Machine-learning estimates for known or invented materials (not simulated directly)

Calculations on Eu12Ga6Fe5Si4Pt18 (space group #189) with ML-r²SCAN yield an ω_p of 1.7 eV.
With ML-HSE06+D3, we obtain for Pb2SrI6 (space group #12) an estimated bandgap energy of 3.3 eV.